- R-3m PtCoO$_{2}$(0001)/P-3m1 BaMg$_{2}$Sb$_{2}$(0001) contact: ML-r²SCAN+rVV10 with HSE06 band edges (remark: this method failed a lab check) Schottky barrier height for electrons 0.20 eV
- orthorhombic Ni$_{2}$RhGe in #69: ML-r²SCAN predicted band-gap energy 0.00 eV
- monoclinic K$_{3}$Na$_{2}$PuTe$_{6}$ in #12: ML-r²SCAN+rVV10 predicted band-gap energy 0.44 eV
- hexagonal SrCa$_{3}$Sn$_{4}$O$_{12}$ in #191: ML-r²SCAN, quasi-harmonic to first order r²SCAN orientation-averaged coefficient of linear thermal expansion at 300 K 8.3 ppm/K
- orthorhombic HoOsB$_{2}$(010) surface in #62: ML-r²SCAN γ$_{surf}$ 2.53 J/m2
- Cmcm SnSe(111) on a R-3m As(0001) substrate: ML-r²SCAN+rVV10 (remark: this method failed a lab check) work of separation W$_{sep}$ 0.43 J/m2
- fcc Pd, dilute solid solution of manganese: ML-r²SCAN solution energy relative to the elemental solute -1.64 eV
- Cd(0001)/MgAl$_{2}$O$_{4}$(001): ML-r²SCAN+rVV10 with HSE06 band edges Schottky barrier height for electrons 3.00 eV
- Fm-3m NaF(100) on Cmcm CaPtO3(011): ML-r²SCAN+rVV10 (remark: this method failed a lab check) work of separation W$_{sep}$ 0.65 J/m2
- tetragonal Hg$_{6}$In$_{2}$Se$_{9}$ in #118: ML-HSE predicted band-gap energy 0.56 eV
- Pm-3m AuZn(110) on a F-43m BN(100) substrate, coincidence cell 2: ML-r²SCAN+rVV10 (remark: this method failed a lab check) work of separation W$_{sep}$ 1.99 J/m2
- monoclinic GdAu$_{2}$O$_{4}$ in #15: ML-r²SCAN hole effective mass m$_{p}$* 6.8 m₀
- P6/mmm ThNi$_{2}$(10-10)/F-43m SiC(110) contact: ML-r²SCAN+rVV10 with HSE06 band edges (remark: this method failed a lab check) Schottky barrier height for electrons 0.64 eV
- SbFe3 on amorphous HfO2: ML-r²SCAN (remark: a learned potential made the glass; this method failed a lab check) WF_eff 4.48 eV
- amorphous W52Ir27La12Ni9: ML-r²SCAN (remark: a learned potential made the glass; the modulus is about 15% above a fully relaxed glass's) elastic modulus 135 GPa
- β-Al$_{0.75}$In$_{0.5}$Ga$_{0.75}$O$_{3}$/β-AlIn$_{0.5}$Ga$_{0.5}$O$_{3}$ heterostructure on β-Al$_{0.75}$In$_{0.25}$GaO$_{3}$(010): an ML model of a dielectric-dependent hybrid+SOC (remark: this method failed a lab check) valence band offset ΔE$_{v}$ (positive if lower in the second layer) 0.09 eV